Output of a DFT surrogate (not first-principles results).

ML-r²SCAN with HSE06 band edges predicts that ScRh3 deposited on BAs(001) (remark: this method failed a lab check) has a Schottky barrier Φn of 1.2 eV.

ML-r²SCAN predicts that the Si_Ta–Ta_Si double antisite in TaSi2 (P6222) (charge: 0) has a defect formation energy E_form of a closely spaced antisite pair of 4.9 eV.

ML-r²SCAN predicts that Al3CrCa2(20-21) surface (P63/mmc) has a work function φ of 3.3 eV.

ML-r²SCAN+rVV10 with HSE06 band edges gives the ML GeS/Au(100) interface (remark: this method failed a lab check) a Schottky barrier Φn of 1.1 eV.